Estimated by a model fitted to DFT

P6/mmm CoSn(0001) on P63/mmc Pt2Si3(0001); estimated r²SCAN+rVV10; work of separation (WoS): 3.32 J/m^2
K₂Se₃ (100) (Cmc2₁)/CaPtO₃ (110) (Cmcm); estimated r²SCAN+rVV10; work of separation (WoS): 1.23 J/m^2
NiSb (10-11) (P6₃/mmc)/CdSnAs₂ (100) (I-42d); estimated r²SCAN+rVV10 (remark: this method failed a lab check: work of separation); work of separation (WoS): 1.36 J/m^2
Pn-3m Cu2O(110) on F-43m NbFeSb(110); estimated r²SCAN+rVV10; work of separation (WoS): 2.29 J/m^2
TaRu (101) (P4/mmm)/TiRe (100) (Pm-3m); estimated r²SCAN+rVV10; work of separation (WoS): 5.9 J/m^2
Cmcm NiB(111) on Pnma TiSi(210); estimated r²SCAN+rVV10; work of separation (WoS): 2.89 J/m^2
R-3m Sr3V2O8(01-12) on F-43m InSb(110); estimated r²SCAN+rVV10; work of separation (WoS): 0.39 J/m^2
Fm-3m YSe(100) on P63/mmc Ru2B3(10-12); estimated r²SCAN+rVV10; work of separation (WoS): 2.53 J/m^2
LaTaO₄ (100) (P2₁/c)/Ag₂SO₄ (011) (Fddd); estimated r²SCAN+rVV10; work of separation (WoS): 1.18 J/m^2
I41/amd Mo2N(101) on Pnma Ca2Sn(100); estimated r²SCAN+rVV10 (remark: this method failed a lab check: work of separation); work of separation (WoS): 2.18 J/m^2
P-31c Ti6O(0001) on Pm-3m ThRh3(111); estimated r²SCAN+rVV10; work of separation (WoS): 5.04 J/m^2
V₂AlC (0001) (P6₃/mmc)/Ag₃Sn (021) (Pmmn); estimated r²SCAN+rVV10; work of separation (WoS): 3.44 J/m^2